Q: What does ML-r2SCAN meta-GGA give for Al$_{3}$Cu$_{4}$Ga$_{3}$ [P-43m, cubic]?
A: The Q$_{LSP}$ (−ε′/ε″) at 633 nm is 0.3.

Q: What does ML-r2SCAN meta-GGA give for AuSe$_{5}$Y$_{6}$ [C2/m, monoclinic]?
A: The Q$_{LSP}$ (−ε′/ε″) at 633 nm is 0.4.